Output of a DFT surrogate for materials that may not exist.

rhombohedral FrICl2 [R-3m] was studied in ML-r2SCAN+rVV10, where its electron effective mass equals 1.0 m_0.
Na3PbHg2F9 [P-3m1] was studied in ML-r2SCAN meta-GGA, where its electron effective mass equals 0.8 m_0.
Within ML-r2SCAN+U, monoclinic BiCdO3 [P21/m] is found to have an electron effective mass of 1.3 m_0.
Within ML-r2SCAN meta-GGA, LaAuPbS3 [Cmcm] is found to have an electron effective mass of 0.6 m_0.